intermetallic BeFeSn (space group No. 129) was studied in ML-r2SCAN meta-GGA, where its E_form equals 0.13 eV/atom.

Cu₂MnGaS₄ (copper manganese gallium sulfide) (space group No. 121) was studied in ML-r²SCAN+rVV10, where its E_form equals -0.70 eV/atom.

Within ML-r2SCAN meta-GGA, Ba5La2Y2Sb2O8 (space group I4mm) is found to have an E_form of -2.92 eV/atom.

Within ML-r²SCAN+rVV10, K₄Hg₃Pt₃S₈ (potassium mercury platinum sulfide) (space group No. 146) is found to have an E_form of -0.75 eV/atom.

cesium hexafluorovanadate(V) (CsVF₆) (space group No. 148) was studied in ML-r²SCAN+rVV10, where its E_form equals -3.14 eV/atom.

Within ML-r2SCAN meta-GGA, LiCd₂BS₄ (space group No. 121) is found to have an E_form of -0.85 eV/atom.

ordered Mg₀.₈Hg₀.₂S (space group No. 4) was studied in ML-r2SCAN meta-GGA, where its E_form equals -1.36 eV/atom.

Within ML-r²SCAN+U+rVV10, MnV4O11 (space group P3) is found to have an E_form of -2.25 eV/atom.

intermetallic MnPd₅Pt₄ (space group No. 5) was studied in ML-r2SCAN meta-GGA, where its E_form equals -0.19 eV/atom.

Within ML-r2SCAN meta-GGA, Pt₉GeSn₂ (space group No. 59) is found to have an E_form of -0.33 eV/atom.

Hf₂MoN₂ (hafnium molybdenum nitride) (space group No. 12) was studied in ML-r2SCAN meta-GGA, where its E_form equals -1.42 eV/atom.

Within ML-r²SCAN+U, Cs₃TaO₄(OH)₂·3H₂O (space group No. 15) is found to have an E_form of -1.72 eV/atom.